## AlTa on amorphous ZrO2
ML-r²SCAN results
remark: a learned potential made the glass; this method failed a lab check
effective gate work function φm,eff: 3.73 eV

## tetragonal Fe2Ga9MgY7Ge4 (I-4m2)
ML-r²SCAN results
heat of formation: -0.64 eV atom⁻¹

## AlBa on amorphous HfSiO4 with 7 O/nm² between them
ML-r²SCAN results
remark: a learned potential made the glass
unrelaxed Wad: 2.12 J/m²

## bilayer TiCl5
ML-r²SCAN+rVV10 results
remark: this method failed a lab check
work of adhesion (Wad): 0.194 J/m²

## glassy As0.26Sb0.25Se0.49
ML-r²SCAN+D3 results
remark: a learned potential made the glass
energy of formation per atom: -0.07 eV atom⁻¹

## amorphous 92SiO2·8WO3
ML-r²SCAN+rVV10 results
remark: a learned potential made the glass
ΔE_form: -2.90 eV atom⁻¹

## orthorhombic cesium iron telluride Cs2FeTe2 (Ibam)
ML-r²SCAN and r²SCAN+rVV10 results
static εr: 8.1

## (130)-oriented tetragonal strontium magnesium aluminum nitride SrMg2Al2N4 surface (P4/m)
ML-r²SCAN results
surface formation energy: 1.39 J/m²

## triclinic Zr6NaNCl13 (P-1)
ML-HSE06 results
predicted Eg: 0.89 eV

## crystalline V3NbC4 gate electrode on HfO2, with 7 O/nm² at the interface
ML-r²SCAN results
remark: a learned potential made the glass; this method failed a lab check
effective gate work function φm,eff: 4.34 eV

## rhombohedral CaCN2 (R-3m), Zr_N defect
ML-r²SCAN with HSE06 band edges results
remark: further charges may be stable
acceptor ionization energy (0/-): 3.52 eV

## amorphous Co45H55 at 2.115 g/cm³
ML-r²SCAN results
remark: a learned potential made the glass
static dielectric constant: 12.9

## BaLa2CuS5 (Cmcm), (010) surface
an ML model of the study of adsorption in HSE06 (starting from r²SCAN's structures) results
H adsorption energy (HSE06): -0.43 eV

## Ta5Mo4 (Im-3m)
ML-PBEsol + SOC results
ρ(300 K): 8.8 μΩ·cm

## orthorhombic La-Ir-In compound La2IrIn (Cmcm)
ML-r²SCAN results
ωp: 3.07 eV

## trigonal potassium titanium fluoride K2TiF6 (P-3m1)
ML-r²SCAN results
electron effective mass: 29 m_e

## GaAs(110)/Nb3Ir interface
ML-r²SCAN results
interfacial energy per unit area (γ_int): 0.98 J/m²

## orthorhombic uranium yttrium boride UYB4 (Pbam), neutral Vac_B defect, B-rich
ML-r²SCAN results
formation energy: 2.72 eV

## (104)-oriented tetragonal Zr-Ti-Ni-W compound Zr3TiNi3W surface (P4/mmm)
ML-r²SCAN results
E_vac − EF: 4.07 eV

## (10-1)-oriented monoclinic TiNa2OS2 surface (P21/c), from the bulk band edges
ML-r²SCAN results
IP: 5.74 eV

## I4/mcm BaTe2(112)/R-3m TlErS2(0001) interface
ML-r²SCAN+rVV10 results
remark: this method failed a lab check
ideal work of separation (W_sep): 0.42 J/m²

## trigonal nickel molybdenum nitride Ni18Mo27N5 (P3m1)
ML-r²SCAN results
predicted Eg: 0.00 eV

## P63/mcm Zr5Ge3(10-10) on a F-43m AlP(110) substrate
ML-r²SCAN+rVV10 with HSE06 band edges results
remark: this method failed a lab check
electron barrier height: 0.61 eV

## glassy Si0.38Sb0.18S0.44
ML-r²SCAN+D3 results
remark: a learned potential made the glass
energy of formation per atom: -0.31 eV atom⁻¹

## Y2Ir2ZnAl (Ibam)
ML-r²SCAN results
ωp: 3.56 eV

## tetragonal Zr-Au-Cd compound Zr2AuCd2 (P4/mbm)
ML-r²SCAN results
G: 42.5 GPa

## Cu3Au(111) in contact with Li2SiO3(100)
ML-r²SCAN+rVV10 with HSE06 band edges results
electron barrier height: 3.72 eV

## monoclinic Al2ZnCuGeSi2BN8 (Pc), Be_Al defect
an ML model of the study of a defect (r²SCAN, against HSE06's band edges) results
remark: further charges may be stable
E_f(defect) at EF = (EV + EC)/2 for the most favorable chemical potentials: -0.23 eV

## junction between InAlSb (12.5% In) and InAsP (31.25% P), (110) orientation, at the in-plane lattice constant of InAs
ML-HSE06 + SOC results
remark: this method failed a lab check
ΔEc (InAs0.6875P0.3125 relative to In0.125Al0.875Sb): -1.20 eV

## Pt5Zn4Al (P4/mmm)
ML-r²SCAN results
ωp: 6.94 eV

## (010)-oriented monoclinic Cd6Se5S surface (Cm)
ML-r²SCAN+rVV10 results
IP: 6.05 eV

## glassy Lu0.12As0.38Se0.5
ML-r²SCAN+rVV10 results
remark: a learned potential made the glass
ΔE_form: -0.36 eV atom⁻¹